# Output of a DFT surrogate for real and hypothetical materials (not simulated directly)

With ML-r2SCAN+U, we obtain for monoclinic CoCrF6Rb (space group C2/m) a mean acoustic wave velocity of 2.9 km/s.